ML-r²SCAN+rVV10 with HSE06 band edges predicts that a face-centered cubic Pt(111) contact to tetragonal SnO2(100), lattice match 3 (remark: this method failed a lab check) has an electron barrier of 0.34 eV.
ML-r²SCAN+rVV10 with HSE06 band edges predicts that a hexagonal Zr(10-10) contact to rhombohedral RhF3(0001) (remark: this method failed a lab check) has an electron barrier of 0.78 eV.
ML-r²SCAN+rVV10 with HSE06 band edges predicts that Pnma NiSi(111) on P3121 BiPO4(0001) (remark: this method failed a lab check) has an electron barrier of 2.05 eV.
ML-r²SCAN+rVV10 with HSE06 band edges gives a tetragonal MoSi2(001) contact to trigonal SrGeTeO6(11-20) (remark: this method failed a lab check) an electron barrier of 1.01 eV.
ML-r²SCAN+rVV10 with HSE06 band edges predicts that a face-centered cubic Rh(100) contact to chalcopyrite-type CuPN2(101) (remark: this method failed a lab check) has an electron barrier of 2.06 eV.
ML-r²SCAN+rVV10 with HSE06 band edges gives a rutile-type IrO2(110) contact to orthorhombic La2TiO5(010) (remark: this method failed a lab check) an electron barrier of 3.00 eV.
ML-r²SCAN+rVV10 with HSE06 band edges predicts that a hexagonal ZrB2(10-11) contact to orthorhombic Cs2P3(001) (remark: this method failed a lab check) has an electron barrier of 1.36 eV.
ML-r²SCAN+rVV10 with HSE06 band edges gives a tetragonal TaRu(110) contact to cubic GaSb(100) (remark: this method failed a lab check) an electron barrier of 0.62 eV.
ML-r²SCAN+rVV10 with HSE06 band edges gives a tetragonal SrGa4(112) contact to tetragonal Cu2ZnGeSe4(103) (remark: this method failed a lab check) an electron barrier of 0.18 eV.
ML-r²SCAN+rVV10 with HSE06 band edges predicts that a rhombohedral Y2C(0001) contact to cubic InAs(110) (remark: this method failed a lab check) has an electron barrier of -0.50 eV.
ML-r²SCAN+rVV10 with HSE06 band edges predicts that a hexagonal Pd2Ge(11-21) contact to cubic BaF2(110), lattice match 3 (remark: this method failed a lab check) has an electron barrier of 3.92 eV.
ML-r²SCAN+rVV10 with HSE06 band edges gives an orthorhombic Zr3AlN(010) contact to tetragonal In2S3(001) (remark: this method failed a lab check) an electron barrier of 0.00 eV.